Machine-learning estimates, not calculations

Crystal & Symmetry & Case & Functional & Remark & Ε(+1/0) above the valence band maximum [eV] \\
\hline
monoclinic HfO2 & P21/c & Y_Hf-N_i pair & estimated HSE06 & shallow levels aren't counted & 2.21 \\